{"formula": "stack of two GeP2 monolayers", "xc": "ML-r2SCAN+rVV10", "remark": "this method failed a lab check", "energy per unit area required to separate the layers [J/m²]": 0.301}
{"formula": "Sr0.5Ba0.5TiO3/silver tantalate heterojunction (substrate: K0.5Ag0.5TaO3(001))", "xc": "an ML model of a dielectric-dependent hybrid + spin-orbit coupling", "remark": "this method failed a lab check", "barrier height for holes going from Ba0.5Sr0.5TiO3 to AgTaO3 [eV]": -0.22}
{"formula": "SrHg(110) [Pm-3m] on top of tellurium dioxide (101) [P41212]", "xc": "ML-r2SCAN+rVV10 with HSE06 band edges", "remark": "this method failed a lab check", "n-SBH [eV]": 1.06}
{"formula": "amorphous Ga2O3-ZnO-GeO2 (molar ratio 27.4:52.2:20.4)", "xc": "ML-r2SCAN+rVV10", "remark": "a learned potential made the glass", "mass per unit volume [g/cm³]": 5.15}
{"formula": "Pd3Sn9LiK2", "sg": "P-6m2", "xc": "ML-r²SCAN", "bulk elastic modulus [GPa]": 44.2}
{"formula": "Si0.59375Ge0.40625/Si0.6875Ge0.28125Sn0.03125 on Si0.71875Ge0.28125(001)", "xc": "ML-HSE06 + spin-orbit coupling", "remark": "this method failed a lab check", "barrier height for holes going from Si0.59375Ge0.40625 to Si0.6875Ge0.28125Sn0.03125 [eV]": 0.02}
{"formula": "LaYLu2B4O12", "sg": "C2/m", "case": "(001) surface", "xc": "ML-r²SCAN", "surface energy γ [J/m²]": 0.99}
{"formula": "amorphous As54Ti46 oxynitride with 24% N", "xc": "an ML model of a learned potential", "density (d) [g/cm³]": 4.25}
{"formula": "Be2H5NPt", "sg": "P21/c", "xc": "ML-r2SCAN+rVV10", "me* [mₑ]": 0.58}
{"formula": "bilayer MoAg2S4", "xc": "ML-r2SCAN+rVV10", "remark": "this method failed a lab check", "energy per unit area required to separate the layers [J/m²]": 0.247}
{"formula": "silica(110) (rutile structure) covered by silver(111)", "xc": "ML-r2SCAN+rVV10 with HSE06 band edges", "n-SBH [eV]": 2.97}
{"formula": "TaCrNi14", "sg": "P4/mmm", "xc": "ML-r²SCAN", "predicted Eg [eV]": 0.00}
{"formula": "LaSnOS2", "sg": "P4/nmm", "xc": "ML-r²SCAN", "plasma energy ħω_p [eV]": 3.61}
{"formula": "KSmCoO3", "sg": "Cmcm", "xc": "ML-HSE", "remark": "4f levels left out", "predicted Eg [eV]": 3.40}
{"formula": "ZnRu6Al5", "sg": "Immm", "xc": "ML-r²SCAN", "predicted Eg [eV]": 0.00}
{"formula": "Co6TaTi (2 1 1)", "sg": "Fm-3m", "xc": "ML-r²SCAN", "vacuum work function [eV]": 4.40}
{"formula": "SnAu3Ba", "sg": "I4mm", "xc": "ML-r²SCAN", "predicted Eg [eV]": 0.00}
{"formula": "MnNa2F4", "sg": "P4122", "xc": "ML-r2SCAN+U, with HSE06's ε∞", "static relative permittivity": 5.89}
{"formula": "Si4Mo3W3S13O13", "sg": "Pm", "xc": "ML-r2SCAN+U", "bulk elastic modulus [GPa]": 27.8}
{"formula": "AcAgTe2", "sg": "Fd-3m", "case": "La replacing Ac, defect formation energy minimized over growth conditions", "xc": "ML-r2SCAN+rVV10 with HSE06 band edges", "remark": "further charges may be stable", "energy of defect formation with the Fermi level at the gap centre [eV]": 0.05}
{"formula": "Zn0.5Mg0.5S0.5Se0.25Te0.25/Mg0.6875Cd0.3125S heterojunction (substrate: Cd0.3125Mg0.6875S(001))", "xc": "ML-HSE06 + spin-orbit coupling", "remark": "this method failed a lab check", "barrier height for electrons going from Zn0.5Mg0.5S0.5Se0.25Te0.25 to Cd0.3125Mg0.6875S [eV]": -0.26}
{"formula": "calcium magnesium nitride (0001) [P-3m1] on silica(10-10) [P3221]", "xc": "ML-r2SCAN+rVV10 with HSE06 band edges", "barrier height for holes going from CaMg2N2 to SiO2 [eV]": 3.40}
{"formula": "amorphous TmDyO3 on GaN", "xc": "ML-r2SCAN with hybrid band edges", "remark": "a learned potential made the glass; this method failed a lab check; 4f levels left out", "conduction band discontinuity (TmDyO3 relative to GaN) [eV]": 1.31}
{"formula": "BiAgPd4 (1 1 0)", "sg": "Cmcm", "xc": "ML-LDA", "vacuum work function [eV]": 4.83}